Surrogate-model predictions

Within ML-HSE06, the Sc–vacancy complex (ScC–VC) in C in Fd-3m is found to have an E_bind for Fermi energy at the conduction band edge (energy cost of separating the pair) of 7.88 eV. C on O's site next to Y on Ga's site in β-Ga2O3 in C2/m was studied in ML-predicted HSE06 (remark: shallow levels aren't counted), where its (+/2+) double donor level above the valence band equals 2.43 eV.